tetragonal Cu4TiO4 [I-42m, No. 121] by ML-r²SCAN → zero-point energy (ZPE) 53.0 meV atom⁻¹
monoclinic Zn9S4I2Cl4O2 [C2/c, No. 15] by ML-r²SCAN+rVV10 → zero-point energy (ZPE) 37.6 meV atom⁻¹
Cu2CdBi2Se5 [Pmm2] by ML-r²SCAN+rVV10 → zero-point energy (ZPE) 21.6 meV atom⁻¹
monoclinic Sr2Al2SiTe7 [P2_1, No. 4] by ML-r²SCAN → zero-point energy (ZPE) 25.5 meV atom⁻¹
tetragonal Sr2GeCuO4 [P4/mmm, No. 123] by ML-r²SCAN → zero-point energy (ZPE) 50.8 meV atom⁻¹
triclinic Ag6AmF12 [P-1, No. 2] by ML-r²SCAN → zero-point energy (ZPE) 33.3 meV atom⁻¹
monoclinic CaBi2F8 [C2/m, No. 12] by ML-r²SCAN → zero-point energy (ZPE) 40.0 meV atom⁻¹
cubic ordered CoGa0.5Al0.5 [Fm-3m, No. 225] by ML-r²SCAN → zero-point energy (ZPE) 44.5 meV atom⁻¹
orthorhombic BaMgTaN3 [Cmcm, No. 63] by ML-r²SCAN → zero-point energy (ZPE) 62.8 meV atom⁻¹
monoclinic ScMnTeO6 [C2/c, No. 15] by ML-r²SCAN+U → zero-point energy (ZPE) 73.9 meV atom⁻¹
rhombohedral CsEuF2 [R-3m, No. 166] by ML-r²SCAN → zero-point energy (ZPE) 25.3 meV atom⁻¹
trigonal ZnSnTeO6 [P-31c, No. 163] by ML-r²SCAN → zero-point energy (ZPE) 71.2 meV atom⁻¹
orthorhombic Ca3Co2Sb2Au2 [Pnma, No. 62] by ML-r²SCAN → zero-point energy (ZPE) 24.3 meV atom⁻¹
orthorhombic RbYCl4 [Pnna, No. 52] by ML-r²SCAN+rVV10 → zero-point energy (ZPE) 26.3 meV atom⁻¹
monoclinic ZnMnAl4S8 [Cm, No. 8] by ML-r²SCAN+rVV10 → zero-point energy (ZPE) 49.4 meV atom⁻¹
ReGe2Bi6O16 [R-3] by ML-r²SCAN → zero-point energy (ZPE) 57.3 meV atom⁻¹
tetragonal Au5Sn4 [I4/m, No. 87] by ML-r²SCAN → zero-point energy (ZPE) 14.9 meV atom⁻¹
orthorhombic LiCaP [Pnma, No. 62] by ML-r²SCAN → zero-point energy (ZPE) 45.8 meV atom⁻¹
Cs3UF7 [Cm] by ML-r²SCAN+U+rVV10 → zero-point energy (ZPE) 31.8 meV atom⁻¹
orthorhombic SrZrB4As2P2 [I2_12_12_1, No. 24] by ML-r²SCAN → zero-point energy (ZPE) 69.7 meV atom⁻¹
hexagonal K2Ca3(CO3)3F2 [P6_3/mmc, No. 194] by ML-r²SCAN+rVV10 → zero-point energy (ZPE) 87 meV atom⁻¹
Mg2Rh3Au3F16 [P1] by ML-r²SCAN → zero-point energy (ZPE) 52.5 meV atom⁻¹
La2O3 [R-3c] by ML-r²SCAN → zero-point energy (ZPE) 44.9 meV atom⁻¹
monoclinic Au2MgP2S6 [C2/c, No. 15] by ML-r²SCAN+rVV10 → zero-point energy (ZPE) 47.3 meV atom⁻¹